Estimated by a model fitted to DFT

Crystal  Method  Remark  Work of separation [J/m²]
Ca(001) in contact with rock salt-type NbN(001)  ML-r²SCAN+rVV10  this method has passed no lab check, and failed one on pairs that react  1.35
BaPdS$_{2}$(110)/ScPO$_{4}$(100) interface  ML-r²SCAN+rVV10  -  0.53
Ag(001) in contact with B-type pentoxide-type Ta$_{2}$O$_{5}$(100)  ML-r²SCAN+rVV10  this method failed a lab check: a work of adhesion's change between two substrates  0.74
Cr$_{2}$AlC(0001)/Pd$_{4}$Se(110) interface  ML-r²SCAN+rVV10  -  5.37
cubic GeTe(100)/TiO$_{2}$(100) [P4$_{2}$/mnm] interface  ML-r²SCAN+rVV10  -  0.29
MgGeO$_{3}$(110)/SrIn$_{2}$O$_{4}$(101) interface  ML-r²SCAN+rVV10  -  0.89
ScSb(100)/IrSi(011) interface  ML-r²SCAN+rVV10  -  1.65
PdS(110)/ScPtSb(110) interface  ML-r²SCAN+rVV10  -  1.55
C2/m CuAl(11-2) on P4/mbm Ta3B2(110)  ML-r²SCAN+rVV10  -  4.12
Pm-3m YPt3(110) on F-43m AlAs(110)  ML-r²SCAN+rVV10  this method failed a lab check: work of separation  3.08
F-43m NbFeSb(110) on P3221 SiO2(01-11)  ML-r²SCAN+rVV10  -  1.6
I4/m Ba2CaWO6(112) on I-42d AgGaS2(101)  ML-r²SCAN+rVV10  -  0.85